Approximate values from a learned model for real and hypothetical materials:

compound & symmetry & theory & n at 589 nm \\
\hline
Rb2FeBr4 & I4/mmm & ML-r²SCAN+U+rVV10 shifted to the HSE06 gap & 1.81 \\
C5H8O5Cd & P21/c, No. 14 & ML-r²SCAN+rVV10 shifted to the HSE06 gap & 1.65 \\
CaZnSe2 & R3m, No. 160 & ML-r²SCAN+rVV10 shifted to the HSE06 gap & 2.50 \\
RbZn(HSeO3)2Br & P2/c & ML-r²SCAN shifted to the HSE06 gap & 1.77 \\
Fe6O7F5 & P1 & ML-r²SCAN+U shifted to the HSE06 gap & 2.64 \\
InLu(AcO3)2 & C2/c & ML-r²SCAN shifted to the HSE06 gap + SOC & 2.07 \\
C11H18N4O2S2 & P-1, No. 2 & ML-r²SCAN+rVV10 shifted to the HSE06 gap & 1.82 \\
PbGd(PO4)2 & C2/m, No. 12 & ML-r²SCAN shifted to the HSE06 gap & 1.89 \\
BaGd4Sn5O17 & P21/m, No. 11 & ML-r²SCAN shifted to the HSE06 gap & 2.01 \\
Ba7RaTi8F32 & Pnma, No. 62 & ML-r²SCAN+U shifted to the HSE06 gap & 1.70 \\
LiBr (lithium bromide) & Fm-3m, No. 225 & ML-r²SCAN shifted to the HSE06 gap & 1.86 \\
Ba3SrSi8O8N8 & P1, No. 1 & ML-r²SCAN shifted to the HSE06 gap & 1.85 \\
NaMgB5O9 & P21/c, No. 14 & ML-r²SCAN shifted to the HSE06 gap & 1.57 \\
KVMoF6 & P312 & ML-r²SCAN+U shifted to the HSE06 gap & 1.49 \\
Sc2Ge2O7 & P21/c & ML-r²SCAN shifted to the HSE06 gap & 1.85 \\
BaMg2Al2N4 & Pbam, No. 55 & ML-r²SCAN shifted to the HSE06 gap & 2.27 \\